Estimates for ideal, clean interfaces

tetragonal In(101) on a hexagonal Re(0001) substrate
functional: ML-r2SCAN+rVV10
work of separation: 2.88 J/m²

hexagonal NbGe2(10-11) on a cubic Pd(111) substrate
functional: ML-r2SCAN+rVV10
work of separation: 3.75 J/m²

rhombohedral Y2C(10-14) on a cubic Nb3Au(110) substrate
functional: ML-r2SCAN+rVV10
work of separation: 2.86 J/m²

Fm-3m Ir(110) on Fm-3m KH(110)
functional: ML-r2SCAN+rVV10
remark: this method failed a lab check: work of separation
work of separation: 2.03 J/m²

Pm-3m BaNbO3(110) on P-62m SrP(10-10)
functional: ML-r2SCAN+rVV10
remark: this method failed a lab check: work of separation
work of separation: 1.51 J/m²

tetragonal Zr2Si(001) on a tetragonal LaOCl(001) substrate
functional: ML-r2SCAN+rVV10
remark: this method failed a lab check: work of separation
work of separation: 0.96 J/m²

Hf(0001) on CaO(110) (rock salt structure)
functional: ML-r2SCAN+rVV10
remark: this method failed a lab check: a work of adhesion's change between two substrates
work of separation: 2.14 J/m²

R-3m CuGaO2(01-12) on Pmn21 Cu2ZnSiS4(010)
functional: ML-r2SCAN+rVV10
work of separation: 0.69 J/m²

rhombohedral Y6WO12(01-12) on a cubic ZnS(110) substrate
functional: ML-r2SCAN+rVV10
work of separation: 1.06 J/m²

cubic LiZn(110) on a rhombohedral BaGeF6(01-12) substrate
functional: ML-r2SCAN+rVV10
remark: this method failed a lab check: work of separation
work of separation: 0.86 J/m²

cubic Cu(100) on a cubic LiZnN(100) substrate
functional: ML-r2SCAN+rVV10
remark: this method failed a lab check: work of separation
work of separation: 1.84 J/m²

Pm-3m ErMg(100) on P63/mmc AuSn(0001)
functional: ML-r2SCAN+rVV10
work of separation: 3.37 J/m²